# Properties predicted by machine learning for real and hypothetical materials (not calculations)

Formula  Symmetry  Method  Elastic constant (C13) [GPa]
tetragonal Sc4PdTi3  P4/mmm, No. 123  ML-DFT-r2SCAN  62
rhombohedral In2MgTiO6  R3, No. 146  ML-DFT-r2SCAN  99
TeMnF6  P-1  ML-r2SCAN+U  12
tetragonal Pd9Au2Bi  P4/mmm, No. 123  ML-DFT-r2SCAN  148